Within ML-r²SCAN+rVV10, amorphous Ge-S-Te-Se (25 at.% S, 17 at.% Te and 12 at.% Se, balance Ge) (remark: a learned potential made the glass) is found to have a mass density (ρ) of 4.45 g/cm³.
Na2MgInF7 (Imma) was studied in ML-r2SCAN meta-GGA, where its estimated band-gap energy equals 5.77 eV.